Approximate values from a learned model for real and hypothetical materials (not calculations).

La18Ti4Pb2Se24O15 [P1, no. 1]; ML-DFT (r2SCAN); energy distance from the lowest conduction band to the next 0.2 eV
Ca2Ag2Bi2Te3SeF4 [P4mm, no. 99]; ML-hybrid DFT (HSE06); normal-incidence reflectivity from ε∞ 0.25
Hf2Cr3Ir [Cmcm]; ML-DFT (r2SCAN); Pugh ratio (K/G) 1.8
Rb2Cd(PtO3)2 [R-3m, no. 166]; ML-DFT (r2SCAN); total infrared absorption intensity 4423 km/mol
Cd2Cu6Si3Ag6S14 [P1, no. 1]; ML-DFT (r2SCAN); square of the largest thickness-shear coupling factor k 4 %
Ag2HgSiTe4 [I-42m, no. 121]; ML-r2SCAN+rVV10; C12 42 GPa
La2O2Te(101)/tetragonal HfO2(100); ML-r2SCAN+rVV10; shortest nearest-neighbour distance across the interface 2.1 angstrom
LiIrBi [P63/mmc]; ML-DFT (r2SCAN); crystal density 12 g/cm^3
ZrRhF6 [R-3]; ML-r2SCAN+U; vibrational Helmholtz free energy at 298 K 13 meV/atom
SrMgScO4 [I4/mmm]; ML-DFT (r2SCAN); Debye temp. 523 K
Tl2Np2PuS6 [I-4m2, no. 119]; ML-r2SCAN+rVV10; absorptive part of the interband relative permittivity at 3 eV 4.2
Sc6Cr7Ge8WC3 [Cmcm, no. 63]; ML-DFT (r2SCAN); Poisson's ratio σ 0.20